Cu7Y4O16 (#2) / ML-r²SCAN / G 62 GPa
MnYI5 (#12) / ML-HSE / estimated electronic band gap 3.25 eV